Learned estimates of DFT results for real and hypothetical materials (not first-principles results)

junction between AlAs₀.₅₆₂₅P₀.₄₃₇₅ and Ge, coherently strained to (001)-oriented GaP₀.₆₂₅Sb₀.₃₇₅
functional: ML-HSE06+SOC
remark: this method failed a lab check
hole barrier from the first layer into the second: -1.3 eV

junction between AlAs₀.₇₅P₀.₂₅ and Al₀.₁₈₇₅Ga₀.₈₁₂₅As₀.₉₃₇₅Sb₀.₀₆₂₅, coherently strained to (001)-oriented GaAs
functional: ML-HSE06+SOC
remark: this method failed a lab check
hole barrier from the first layer into the second: -0.7 eV

junction between Ge and In₀.₃₇₅Ga₀.₆₂₅P, coherently strained to (110)-oriented Sn
functional: ML-HSE06+SOC
remark: this method failed a lab check
hole barrier from the first layer into the second: 0.8 eV

junction between Si₀.₅Ge₀.₅ and MgS₀.₉₃₇₅Se₀.₀₆₂₅, coherently strained to (110)-oriented Ge
functional: ML-HSE06+SOC
remark: this method failed a lab check
hole barrier from the first layer into the second: 2.5 eV

junction between In₀.₄₃₇₅Ga₀.₅₆₂₅As₀.₁₂₅P₀.₈₇₅ and Si₀.₈₇₅Sn₀.₁₂₅, coherently strained to (001)-oriented GaAs
functional: ML-HSE06+SOC
remark: this method failed a lab check
hole barrier from the first layer into the second: -0.4 eV

junction between Cd₀.₅Mg₀.₅S₀.₆₂₅Te₀.₃₇₅ and Cd₀.₈₁₂₅Mg₀.₁₈₇₅Se, coherently strained to (001)-oriented InAs
functional: ML-HSE06+SOC
remark: this method failed a lab check
hole barrier from the first layer into the second: 0.3 eV

junction between GaAs₀.₃₇₅Sb₀.₆₂₅ and In₀.₂₅Al₀.₇₅As₀.₆₈₇₅Sb₀.₃₁₂₅, coherently strained to (001)-oriented AlAs
functional: ML-HSE06+SOC
remark: this method failed a lab check
hole barrier from the first layer into the second: 0.6 eV

junction between AlAs₀.₂₅Sb₀.₇₅ and In₀.₆₂₅Ga₀.₃₇₅As₀.₈₁₂₅Sb₀.₁₈₇₅, coherently strained to (110)-oriented GaSb
functional: ML-HSE06+SOC
remark: this method failed a lab check
hole barrier from the first layer into the second: -0.1 eV